Machine-learning estimates, not calculations

Q: What does ML-estimated HSE06 hybrid DFT give for a Sb–Pd defect pair (Sb_Si–Pd_Si) in Si-I?
A: The pairing energy (positive means attraction) for (Pd_Si–Sb_Si)^1- from Pd_Si^1- + Sb_Si^1+ + e⁻ is 0.69 eV.

Task: estimate the ML-HSE06 hybrid DFT result for a Cu–Li defect pair (Cu_i–Li_Zn) in wurtzite ZnO (remark: shallow levels aren't counted).
Answer: trap level Et − Ev (1+/0) 1.67 eV